Rough figures, taken from calculations and perturbed at random.

The approximate DFT (r2SCAN) functional places the energy to transfer the dopant from the In$_{0.5}$Al$_{0.5}$P interior to the interface for O in place of P at the interface of In0.5Al0.5P on In0.5Ga0.5P(001) (1.55×10¹⁴ per cm²) at 0.0 eV.
Note on a Σ19(116) grain boundary in Mo with S in hole 3: GB segregation energy E$_{seg}$ per defect with approximate DFT (r2SCAN) is -2.88 eV.
Based on approximate LDA (VASP, on a learned potential's structure, grain ang: 14, mesh ang: 45, relaxed ang: 10), the GB segregation energy E$_{seg}$ per defect for the Σ5(210) grain boundary of Rh doped interstitially with B at site 1 is estimated at -1.43 eV.
Approximate r2SCAN+rVV10 puts the unrelaxed work of separation W$_{sep}$ for the PdSe$_{2}$ monolayer/PtTe interface at about 0.17 J/m2.
The approximate r2SCAN with HSE06 band edges prediction for the hole barrier height of TaTl in contact with a-HfO$_{2}$ (remark: a learned potential made the glass; doubtful) is about 3.3 eV.
This section concerns an interstitial F atom at the GaP-on-Si(001) interface (0.84×10¹⁴ atoms/cm²), whose energy to transfer the dopant from the GaP interior to the interface in approximate DFT (r2SCAN) is -0.2 eV.
The approximate DFT (r2SCAN) result for the ε(-1/-3) − E$_{v}$ of B on Si's site next to Sn on Si's site in α-quartz SiO2 (P3221) (remark: the host may rearrange around B_Si–Sn_Si(-3); B_Si–Sn_Si(-3) may not be converged) is about 6.30 eV.
For a fluorine divacancy in cubic CaF$_{2}$, the lowest energy found relative to the nearest-neighbour configuration for defects 3.85 Å apart in charge state +2 expected from approximate DFT (r2SCAN) is about -0.40 eV.
For a system consisting of the complex formed by magnesium incorporated on the gallium sublattice and a native gallium interstitial in GaN (remark: Mg_Ga–Ga_i(+2) has rearranged away from the named sites), the approximate hybrid DFT (HSE06) complex binding energy for neutral pair from neutral constituents (energy cost of separating the pair) is 4.58 eV.
According to approximate DFT (r2SCAN), the E$_{bind}$ of the vacancy-impurity complex (attractive if > 0) for the gold–vacancy pair moving on the titanium sublattice in hcp Ti equals 0.14 eV.
At the approximate DFT (r2SCAN) level, the free energy change per solute atom on segregation from the bulk to grain boundaries for gallium in titanium at 750 K is about -0.15 eV.
For the complex formed by silicon incorporated on the aluminum sublattice and titanium incorporated on the aluminum sublattice in corundum (Al$_{2}$O$_{3}$), we find the approximate hybrid DFT (HSE06) ε(-2/-3) − E$_{v}$ to be 8.01 eV.
